Estimated by a model fitted to DFT

At the estimated HSE06 hybrid DFT level, a manganese interstitial defect paired with a substitutional carbon impurity at the nitrogen site in hexagonal GaN shows a binding energy of the complex for EF = Ev + Eg/2 (positive = bound) of 1.77 eV.

At the ML-predicted HSE06 hybrid DFT level, a substitutional yttrium impurity at the lanthanum site paired with a substitutional tungsten impurity at the lanthanum site in hexagonal La2O3 in No. 164 shows a binding energy of the complex for W_La••• + Y_La× → (W_La-Y_La)••• (positive = bound) of 0.31 eV.

According to estimated HSE06 hybrid DFT, Ag on Hf's site next to Na on Zr's site in HfZrO4 in Pc (an ordered alloy) has a binding energy of the complex for Ag_Hf× + Na_Zr• → (Ag_Hf-Na_Zr)• (positive = bound) of 1.03 eV.

At the surrogate HSE06 hybrid DFT level, a substitutional silicon impurity at the yttrium site paired with a substitutional carbon impurity at the oxygen site in C-type Y2O3 shows a binding energy of the complex for C_O′′ + Si_Y′ → (C_O-Si_Y)′′′ (positive = bound) of 0.97 eV.

At the ML-HSE06 hybrid DFT level, Be on W's site next to Ti on W's site in 2H-WSe2 in P63/mmc shows a binding energy of the complex for neutral defects (positive = bound) of 0.59 eV.

According to ML-predicted HSE06 hybrid DFT, a fluorine interstitial defect paired with a substitutional molybdenum impurity at the boron site in cubic BAs in No. 216 has a binding energy of the complex for EF = Ev + Eg/2 (positive = bound) of 1.12 eV.

At the ML-estimated HSE06 hybrid DFT level, a substitutional phosphorus impurity at the oxygen site paired with a substitutional carbon impurity at the oxygen site in theta-Al2O3 shows a binding energy of the complex for C_O••• + P_O• → (C_O-P_O)•••• (positive = bound) of 1.92 eV.

According to ML-estimated HSE06 hybrid DFT, a hydrogen interstitial defect paired with a substitutional sulfur impurity at the carbon site in 3C-SiC in No. 216 has a binding energy of the complex for S_C•• + H_i′ → (S_C-H_i)• (positive = bound) of 1.44 eV.

According to surrogate HSE06 hybrid DFT, a substitutional zirconium impurity at the aluminum site paired with a substitutional potassium impurity at the aluminum site in cubic AlAs has a binding energy of the complex for neutral defects (positive = bound) of 1.52 eV.

According to ML-estimated HSE06 hybrid DFT, a nitrogen interstitial defect paired with a chromium interstitial defect in monoclinic HfO2 has a binding energy of the complex for Cr_i• + N_i′ → (Cr_i-N_i)× (positive = bound) of 1.31 eV.

At the ML-estimated HSE06 hybrid DFT level, Ti on Zn's site next to interstitial Mn in InGaZnO4 in P2/m (an ordered alloy) shows a binding energy of the complex for Ti_Zn•• + Mn_i•• → (Ti_Zn-Mn_i)•••• (positive = bound) of -1.34 eV.

According to ML-predicted HSE06 hybrid DFT, C on N's site next to Mg on Si's site in beta-Si3N4 in P63/m has a binding energy of the complex for C_N′ + Mg_Si′′ → (C_N-Mg_Si)′′′ (positive = bound) of -2.08 eV.